Ca6Fe6Co7Cu3 (space group P4/mmm) by ML-DFT-r2SCAN -> average speed of sound 2.80 km/s
NdSiO2N (space group Cmcm) by ML-DFT-r2SCAN -> average speed of sound 4.04 km/s
CuTiTe2 (space group P2_1/m) by ML-r2SCAN+rVV10 -> average speed of sound 2.46 km/s
Mg2CuAg4 (space group C2/m) by ML-DFT-r2SCAN -> average speed of sound 2.06 km/s
HfZr6PtC3 (space group Pnma) by ML-DFT-r2SCAN -> average speed of sound 3.32 km/s
Cd6Zn3F14 (space group P3) by ML-DFT-r2SCAN -> average speed of sound 2.23 km/s
Al8Fe (space group I4/mmm) by ML-DFT-r2SCAN -> average speed of sound 4.06 km/s
ErMn2Si2 (space group I4/mmm) by ML-DFT-r2SCAN -> average speed of sound 3.80 km/s
TiRhSb (space group F-43m) by ML-DFT-r2SCAN -> average speed of sound 3.12 km/s
Ba2YWO6 (space group Fdd2) by ML-r2SCAN+U -> average speed of sound 3.36 km/s
Gd4OsBr4 (space group P-1) by ML-r2SCAN+rVV10 -> average speed of sound 1.81 km/s
Ba4Ag6Sb2Ru (space group I4_1/a) by ML-DFT-r2SCAN -> average speed of sound 1.78 km/s
Sr2IrPd3Si4 (space group P-4m2) by ML-DFT-r2SCAN -> average speed of sound 2.88 km/s
Y3GeS2 (space group Immm) by ML-DFT-r2SCAN -> average speed of sound 3.81 km/s
Ca3Cu2Al9 (space group Immm) by ML-DFT-r2SCAN -> average speed of sound 4.49 km/s
TaNi4Pt3Rh (space group P-4) by ML-DFT-r2SCAN -> average speed of sound 2.88 km/s